Machine-learned estimates follow: all values approximate what the named method would give, and none is a calculation or measurement. Some random noise has been added.

In this work, the complex binding energy (neutral pair from neutral constituents, > 0 is attractive) for phosphorus on the oxygen site adjacent to nickel on the aluminum site in alpha-Al2O3 (R-3c, #167) at the ML-HSE level is 2.1 eV.
We report the ML-HSE binding energy Eb for neutral pair from neutral constituents (positive means attraction) for a defect pair of a germanium-for-gallium substitution and a silicon-for-nitrogen substitution in gallium(III) nitride (GaN) as about 2.8 eV.
ML-HSE puts the binding energy (positive if they attract) (between neutral defects) for the Sc interstitial neighboring the W interstitial in 3C-silicon carbide at 3.4 eV.
In ML-HSE, the binding energy (energy released when two neutral defects form a neutral pair) associated with the F-on-Mo substitution next to a single C adatom in monolayer MoTe2 is about 1.52 eV.
The binding energy (positive if they attract) (between neutral defects) that ML-HSE assigns to a substitutional C impurity at the O site neighboring a substitutional Bi impurity at the Ce site in ceria (CeO2) (Fm-3m) is about 1.9 eV.
Within the ML-HSE approximation, the complex binding energy for neutral defects (positive = bound) for cadmium substituting for hafnium neighboring fluorine substituting for oxygen in monoclinic HfO<sub>2</sub> (P2<sub>1</sub>/c, #14) takes the value 4.9 eV.
[ML-HSE] The complex binding energy (energy released on pairing) for neutral defects for the Sᵢ–Naᵢ pair in HfO₄Si (No. 141) is 3.9 eV.
With the ML-HSE functional, the binding energy (positive if they attract) (between neutral defects) for a defect pair of a N-on-As substitution and interstitial B in B3 aluminium arsenide works out to about 2.91 eV.
For reference, the ML-HSE complex binding energy (positive = bound) for neutral pair from neutral constituents for a Nb–S defect pair (NbCd–STe) in CdTe is 0.7 eV.
